Machine-learning estimates, not calculations

crystal, method, remark, work of separation [J/m^2]
CuAu(101)–ε-TaN-type TaN(10−11) interface, estimated r2SCAN+rVV10, "this method has passed no lab check, and failed one on pairs that react", 2.66
I4_1md NbAs(001)/R-3m NaInS2(10-14), estimated r2SCAN+rVV10, this method failed a lab check: work of separation, 2.24
P4_2/mnm MoO2(001)/Fm-3m ZrN(100), estimated r2SCAN+rVV10, -, 2.78
P6/mmm TiB2(0001) on Pm-3m VIr3(110), estimated r2SCAN+rVV10, -, 6.62